Estimated by a model fitted to DFT

- corundum Al2O3, vacancy-assisted diffusion of substitutional tungsten on aluminum sites, net charge 0: ML-predicted r²SCAN migration barrier 3.01 eV